Estimated by a model fitted to DFT

compound	space group	case	theory	migration barrier [eV]
ZnTe	-	diffusion of Zn-site Zr via Zn vacancies, neutral	surrogate r2SCAN	1.47
HfO2	Pca21	Ru migration by the interstitial mechanism, polar orthorhombic, charge +2	surrogate r2SCAN	3.15
CdTe	F-43m	Hf migration by the vacancy mechanism, zinc-blende, on Cd's site, paired with a vacancy of Cd, charge -2	estimated HSE06	1.45
ZrO2	P21/c	Ru hopping between interstitial positions, monoclinic, +2 charge state	ML-HSE06	3.61
Cu2O	Pn-3m	Pt migration by the interstitial mechanism, cuprite, charge +2	ML-predicted r2SCAN	1.08
Ta	Im-3m	diffusion of Ta-site Cl via Ta vacancies, bcc	ML-estimated r2SCAN	1.14
GeO2	P42/mnm	Mo hopping between interstitial positions, rutile, +1 charge state	surrogate r2SCAN	1.44
GaAs	-	diffusion of Ga-site Sr via Ga vacancies, -4 charge state	surrogate r2SCAN	2.4
In2O3	Ia-3	diffusion of In-site Re via In vacancies, bixbyite, -2 charge state	ML-r2SCAN	3.01
YOF	R-3m	Be hopping between interstitial positions, rhombohedral, +2 charge state	estimated HSE06	1.11
BeO	P63mc	Ge hopping between interstitial positions, wurtzite, -2 charge state	ML-estimated HSE06	1.54
SiO2	P3221	C hopping between interstitial positions, α-quartz, +2 charge state	ML-estimated r2SCAN	1.57
LaAlO3	R-3c	Br hopping between interstitial positions, rhombohedral, +1 charge state	ML-estimated r2SCAN	1.46
SiGe	F-43m	Ta hopping between interstitial positions, ordered zinc-blende, +2 charge state	ML-estimated HSE06	2.28
TiO2	I41/amd	Ru hopping between interstitial positions, anatase, +1 charge state	ML-predicted r2SCAN	1.24
InGaZnO4	P2/m	Ta hopping between interstitial positions, ordered crystalline, +2 charge state	ML-predicted r2SCAN	1.1